Approximate values: calculated results with some random noise added.

Using approximate HSE, we find that the binding energy (positive = bound) for neutral pair from neutral constituents for the carbon-boron pair (C_N–B_Si) in β-trisilicon tetranitride is about 1.24 eV.
Turning to Bi in place of P at the interface of In0.5Al0.5P on In0.5Ga0.5P(001) (1.55×10¹⁴ per cm²), the approximate HSE band offset shift (In0.5Al0.5P − In0.5Ga0.5P) amounts to about 0.01 eV.
System: As on Si's site next to interstitial H in zinc-blende SiGe (F-43m, an ordered alloy) (remark: As_Si–H_i can rearrange into a lower defect); functional: approximate HSE; metastable (2+/+) CTL above the VBM: about 0.60 eV.
Based on approximate HSE06 with spin–orbit coupling, the band offset CBM(In0.25Al0.375Ga0.375As) − CBM(InP) for InP/In0.25Al0.375Ga0.375As on InP(001) is estimated at 0.0 eV.
System: the zinc-germanium pair (Zn_Ga–Ge_Ga) in beta-gallium sesquioxide; functional: approximate r²SCAN; lowest total energy found for defects 4.34 Å apart minus that of the nearest pair in the 0 charge state: about 0.28 eV.
The approximate HSE value of the metastable (2-/3-) CTL below the CBM for the vacancy-aluminum pair (V_O–Al_Hf) in HfZrO4 (hafnium zirconate) (Pc, ordered alloy) is 0.55 eV.
Modelling Be on Si's site next to N on C's site in 4H-SiC (P63mc) with approximate HSE, one finds that the (0/-) CTL above the VBM is about 0.73 eV.
Within approximate r²SCAN+rVV10, the W_sep for Cu(111) deposited on La2O3(0001) (remark: this method failed a lab check: a work of adhesion's change between two substrates) comes to 0.9 J m⁻².
For diffusion of silver-site zirconium via silver vacancies in fcc metallic silver, we find the approximate r²SCAN impurity-vacancy binding energy (positive for attraction) to be about 0.10 eV.
For diffusion of silver-site gallium via silver vacancies in fcc metallic silver, approximate r²SCAN gives the migration barrier for 3D percolation as 0.22 eV.
Estimated band offset CBM(MoSeS) − CBM(PdSe2) for MoSeS/PdSe2 bilayer (approximate r²SCAN+rVV10 with HSE06 band edges): -0.4 eV.
For diffusion of zinc-site magnesium via zinc vacancies in zinc-blende ZnS (2- charge state), approximate HSE gives the peak energy of the highest guest-atom jump as 0.2 eV.
Entry for the junction between Sn0.0625Si0.9375 and Ge0.59375Si0.40625 on Si0.5Ge0.5(001): approximate HSE06 with spin–orbit coupling band offset VBM(Si0.9375Sn0.0625) − VBM(Si0.40625Ge0.59375) = -0.4 eV.
If approximate r²SCAN+rVV10 with HSE06 band edges is used for CdPSe3/In2Se3-oct bilayer (remark: this method failed a lab check: barrier for holes), the resulting band offset VBM(In2Se3-oct) − VBM(CdPSe3) is -0.5 eV.
The table lists the approximate HSE binding energy (positive = bound) for Fermi energy at mid-gap for the vacancy-vacancy pair (V_O–V_In) in bixbyite diindium trioxide (Ia-3) (remark: the host may rearrange around v_In–v_O(+2)) as about 1.17 eV.
What does approximate r²SCAN give for the E_seg (relative to bulk In0.5Al0.5As) of Al- or In-site Sn at the In0.5Al0.5As-on-InP(001) interface (0.72 x 10^14 cm^-2)? about 0.02 eV.
According to approximate r²SCAN (Ansatz, on a learned potential's structure, mesh ang: 32), the average segregation energy per defect for a Σ17(530) grain boundary in Cu with C in hole 1 equals about -0.3 eV.
